Predictions of a model fitted to DFT for known or invented materials (not first-principles results).

crystal, symmetry, system, theory, remark, result
BiSc₄N₂S, "P6̄m2, #187", -, ML-GGA-PBEsol, -, bulk modulus B 128 GPa
C2/c Ta₂O₅(100)/P3̄m1 Ge₂As₂Te₅(0001), -, -, ML-r²SCAN+rVV10, this method failed a lab check, W_sep 0.33 J m⁻²
Lu3ScO6, R-3, Cr on Sc's site, ML-HSE06 hybrid DFT, further charges may be stable, E(+1/0) - E_VBM 1.50 eV
KNa₄Ca₄(AsO₄)₄F, "I4/m, #87", "(001)-oriented surface, from the bulk band edges", ML-r2SCAN meta-GGA, -, IP 6.27 eV
ZnIn8Al6SiP16, P-4, -, ML-r²SCAN+rVV10, -, shear modulus μ 41.8 GPa
MoO₃, "P2₁/m, #11", substitutional vanadium impurity at the molybdenum site, ML-r²SCAN+rVV10 with HSE06 band edges, further charges may be stable, acceptor ionization energy (0/−1) 1.68 eV
Mg3ZrO5, P-1, -, ML-HSE06 hybrid DFT, -, electronic contribution to the dielectric constant 3.35
AuGa on Ge(100), -, -, ML-r²SCAN with HSE06 band edges, this method failed a lab check, n-type Schottky barrier height 0.67 eV